Note: every value here is a machine-learned estimate of the named method's result; none was calculated or measured. Some random noise has been added.

The segregation energy per atom (most stable interface position minus a position inside the semiconductor) for the Ni_i defect at the boundary between SiGe(001) and a film of amorphous ScTaO4 (remark: an idealized interface; a learned potential made the glass), according to surrogate r2SCAN, is 0.0 eV.
With exchange and correlation described by surrogate r2SCAN, the segregation energy per dopant atom for an interface between Cu (fcc) and Si(110) containing the C-on-Si substitution (remark: an idealized interface) is about -0.44 eV.
We consider ZrSi2 (C49) on Si(110) with Au at an interstitial site at the interface (remark: an idealized interface), for which the surrogate r2SCAN interface segregation energy (referenced to the dopant inside the semiconductor, negative if the best interface site attracts it) is -2.7 eV.
If you need the interface segregation energy (lowest-energy interface site minus semiconductor bulk site) for the P-on-Si substitution at the buried interface of TaB2-covered Si(110) (remark: an idealized interface), surrogate r2SCAN gives -1.7 eV.
Note that the surrogate r2SCAN interfacial segregation energy for C at a site normally held by Si at the interface between PtSn and Si(110) (remark: an idealized interface) is -0.9 eV.
With surrogate r2SCAN, the segregation energy (best interface site versus semiconductor bulk, negative values favour pile-up) for the S-on-Si substitution placed at the amorphous In0.8Nb0.2O1.7-on-Si(001) interface (remark: an idealized interface; a learned potential made the glass) is about -0.9 eV.
In surrogate r2SCAN, the bulk-to-interface transfer energy (dopant energy at the best interface site minus that in the semiconductor) associated with SrSi (relaxed from COD 1538529) on Ge(001) with the P_Ge substitutional defect at the interface (remark: an idealized interface) is -1.6 eV.
This section concerns NbO (relaxed from COD 1010410) on Si(111) with interstitial Al at the interface (remark: an idealized interface), whose dopant segregation energy (best interface site relative to the semiconductor interior, negative if the interface is preferred) in surrogate r2SCAN is about -2.3 eV.
Evaluating the segregation energy (negative when the best interface site is more stable than a site inside the semiconductor) for a single Mn interstitial where Pt3Si meets Ge(001) (remark: an idealized interface) with surrogate r2SCAN gives -2.8 eV.
Surrogate r2SCAN puts the dopant segregation energy (best interface site relative to the semiconductor interior, negative if the interface is preferred) for AuZn on Si(110) with an extra N atom between lattice sites at the interface (remark: an idealized interface) at -1.2 eV.
For a system consisting of amorphous Al0.6Hf0.4O1.7 on SiGe(001) with the Ga-on-Si substitution at the interface (remark: an idealized interface; a learned potential made the glass), the surrogate r2SCAN bulk-to-interface transfer energy (dopant energy at the best interface site minus that in the semiconductor) is about -0.1 eV.
Entry for a single Mo interstitial at the junction of V and Si(110) (remark: an idealized interface): surrogate r2SCAN segregation energy (best interface site versus semiconductor bulk, negative values favour pile-up) = -2.48 eV.
The entry for the S-on-Si substitution at the SiGe(110) face beneath a layer of IrSi (remark: an idealized interface) records the surrogate r2SCAN bulk-to-interface segregation energy as about -2.5 eV.
